Rough figures, taken from calculations and perturbed at random.

Entry for the nickel–bismuth complex (Niᵢ–Bi_Si) in silicon-I: approximate HSE06 binding energy of the complex (positive means attraction) for neutral pair from neutral constituents = -0.3 eV.
System: B on Ge's site next to interstitial O in zinc-blende SiGe (F-43m, an ordered alloy); functional: approximate HSE06; binding energy of the complex (positive means attraction) for neutral pair from neutral constituents: about 0.6 eV.
The table lists the approximate HSE06 binding energy of the complex (positive means attraction) for neutral pair from neutral constituents for the beryllium–aluminum complex (BeGa–AlGa) in hexagonal gallium nitride as 0.09 eV.
If approximate HSE06 is used for the hydrogen–nitrogen complex (Hᵢ–N_O) in beta-gallium oxide, the resulting binding energy of the complex (positive means attraction) for neutral pair from neutral constituents is about 2.8 eV.
The table lists the approximate HSE06 binding energy of the complex (positive means attraction) for neutral pair from neutral constituents for the nitrogen–lithium complex (NSe–LiZn) in zinc-blende ZnSe (F-43m) as 0.0 eV.
Approximate HSE06 predicts the binding energy of the complex (positive means attraction) for neutral pair from neutral constituents for B on Ga's site next to B on Ga's site in zinc-blende GaAs (F-43m) to be -0.16 eV.
Modelling interstitial C next to interstitial F in diamond cubic Si (Fd-3m) with approximate HSE06, one finds that the binding energy of the complex (positive means attraction) for neutral pair from neutral constituents is about 2.62 eV.
